Estimated by a model fitted to DFT

Q: What does ML-predicted hybrid DFT (HSE06) give for a La–Be defect pair (La_Hf–Be_Hf) in monoclinic hafnium oxide (remark: shallow levels aren't counted)?
A: The transition level above valence band (-1/-3) is 2.08 eV.

Task: estimate the ML-estimated hybrid DFT (HSE06) result for a Li–H defect pair (Li_i–H_i) in rhombohedral lanthanum aluminate (remark: shallow levels aren't counted).
Answer: transition level above valence band (+2/0) 4.05 eV

Task: estimate the ML-predicted hybrid DFT (HSE06) result for an O–Nb defect pair (O_i–Nb_Si) in β-silicon nitride (remark: shallow levels aren't counted).
Answer: transition level above valence band (+1/-1) 1.6 eV

Q: What does ML-estimated hybrid DFT (HSE06) give for a Se–Ag defect pair (Se_O–Ag_Si) in quartz (silica) (P3_221) (remark: shallow levels aren't counted)?
A: The transition level above valence band (+1/-1) is 2.41 eV.

Q: What does ML-estimated hybrid DFT (HSE06) give for an In–Hf defect pair (In_Mo–Hf_Mo) in 2H-molybdenum disulfide (P6_3/mmc) (remark: shallow levels aren't counted)?
A: The transition level above valence band (-2/-3) is 0.98 eV.

Q: What does ML-hybrid DFT (HSE06) give for Au on C's site next to C on Si's site in 3C-SiC (F-43m) (remark: shallow levels aren't counted)?
A: The transition level above valence band (+1/0) is 0.82 eV.

Task: estimate the ML-predicted hybrid DFT (HSE06) result for Na on Sr's site next to Ta on Sr's site in tetragonal SrTiO3 (I4/mcm) (remark: shallow levels aren't counted).
Answer: transition level above valence band (+1/0) 3.14 eV

Q: What does surrogate hybrid DFT (HSE06) give for a F–La defect pair (F_i–La_Al) in θ-alumina (remark: shallow levels aren't counted)?
A: The transition level above valence band (0/-1) is 1.62 eV.

Q: What does estimated hybrid DFT (HSE06) give for Ba on Ga's site next to O on As's site in zinc-blende GaAs (F-43m) (remark: shallow levels aren't counted)?
A: The transition level above valence band (0/-2) is 1.26 eV.

Q: What does ML-predicted hybrid DFT (HSE06) give for a vacancy of Ga next to interstitial Li in wurtzite GaN (P63mc) (remark: shallow levels aren't counted)?
A: The transition level above valence band (-1/-2) is 1.47 eV.

Task: estimate the ML-hybrid DFT (HSE06) result for an Y–Mg defect pair (Y_Hf–Mg_Si) in zircon-type hafnium silicate (remark: shallow levels aren't counted).
Answer: transition level above valence band (+1/0) 0.48 eV

Task: estimate the ML-hybrid DFT (HSE06) result for a N–vacancy defect pair (N_i–V_O) in β-gallium oxide (C2/m) (remark: shallow levels aren't counted).
Answer: transition level above valence band (+1/-1) 3.59 eV

Task: estimate the ML-estimated hybrid DFT (HSE06) result for a W–Ca defect pair (W_Zr–Ca_Zr) in baddeleyite (zirconia) (remark: shallow levels aren't counted).
Answer: transition level above valence band (0/-1) 3.4 eV

Task: estimate the estimated hybrid DFT (HSE06) result for a Mn–Si defect pair (Mn_i–Si_Al) in aluminum nitride (remark: shallow levels aren't counted).
Answer: transition level above valence band (+4/+3) 0.21 eV

Q: What does surrogate hybrid DFT (HSE06) give for a pair made of a niobium substitutional on titanium and a potassium substitutional on titanium in rutile (TiO2) (remark: shallow levels aren't counted)?
A: The transition level above valence band (+1/0) is 0.58 eV.

Q: What does surrogate hybrid DFT (HSE06) give for Br on P's site next to O on P's site in zinc-blende GaP (F-43m) (remark: shallow levels aren't counted)?
A: The transition level above valence band (+3/+1) is 0.53 eV.

Task: estimate the ML-predicted hybrid DFT (HSE06) result for a vacancy–As defect pair (V_P–As_In) in indium phosphide (remark: shallow levels aren't counted).
Answer: transition level above valence band (+2/+1) 0.35 eV

Q: What does surrogate hybrid DFT (HSE06) give for a Zn–In defect pair (Zn_Si–In_Si) in silicon (remark: shallow levels aren't counted)?
A: The transition level above valence band (+1/0) is 0.01 eV.

Task: estimate the estimated hybrid DFT (HSE06) result for C on O's site next to Sr on In's site in bixbyite In2O3 (Ia-3) (remark: shallow levels aren't counted).
Answer: transition level above valence band (+5/+3) 1.97 eV

Task: estimate the ML-predicted hybrid DFT (HSE06) result for N on O's site next to Si on La's site in hexagonal La2O3 (P-3m1) (remark: shallow levels aren't counted).
Answer: transition level above valence band (+8/+6) 0.51 eV

Q: What does ML-predicted hybrid DFT (HSE06) give for a Si–Ba defect pair (Si_B–Ba_B) in h-boron nitride (remark: shallow levels aren't counted)?
A: The transition level above valence band (+2/+1) is 0.78 eV.